Estimates, from a fitted model

Columns: ML-estimated static dielectric constant; ML-estimated bulk modulus [GPa]; ML-estimated energy gap [eV]; ML-estimated highest phonon frequency [cm⁻¹]; ML-estimated coefficient of thermal conductivity [W/(m K)]
NiCu₂TeO₆, 10.9, 130, 2.12, 716, 3.94
AlLiC, 13.8, 120, 2.08, 621, 26.1
Ba₀.₈₈Sr₀.₁₂TiO₃, 386, 120, 3.32, 615, 3.49
Er₃Ba₄SiB₃O₁₅, 13.4, 120, 5.64, 1265, 1.69
Be₂TaF₉, 4.42, 17, 7.83, 888, 2.81
PbZr₀.₁₇Ti₀.₈₃O₃, 121, 76, 3.75, 782, 1.72
Zr0.43Si0.57N, 20.3, 200, 2.15, 859, 18.7
Ag₀.₉₆Na₀.₀₄CoO₂.₀₅₈, 11.3, 170, 1.55, 657, 7.9
cubic Zr₄Ag₃CaS₁₂ (Im3̄), 31.0, 80, 1.46, 375, 1.14
WReIO₇, 17.1, 45, 2.37, 1068, 1.77
Sr₂CuF₂Se₂, 11.3, 60, 1.54, 319, 1.83
BaTm2O4, 17.4, 120, 5.14, 602, 2.33
HSF₅, 4.18, 6.3, 7.94, 1624, 1.30
W₃Pb₃Co₂S₁₄, 19.5, 34, 1.40, 476, 1.31
Ti₂CuBa₂O₇, 20.1, 100, 2.52, 824, 2.15
Be₃CuO₆Pt, 8.4, 180, 2.31, 916, 7.3